Machine-learning estimates, not calculations

ML-predicted r2SCAN+rVV10 predicts that Ti5Al2C3(0001) covered by VTc(110) has a work of separation of 5.08 J/m².
ML-predicted r2SCAN+rVV10 predicts that FePd(001) covered by PtCoO2(0001) has a work of separation of 6.07 J/m².
ML-predicted r2SCAN+rVV10 predicts that P63/mmc Re(0001) on Fm-3m DyH2(111) has a work of separation of 2.86 J/m².
ML-predicted r2SCAN+rVV10 gives P63/mmc Nb2AlC(10-10) on Pm-3m HoRh(110) a work of separation of 2.54 J/m².